Formula & Symmetry & Method & WF [eV] \\
\hline
LaCu2P2(10-13) surface & P-3m1, no. 164 & ML-r²SCAN & 4.24 \\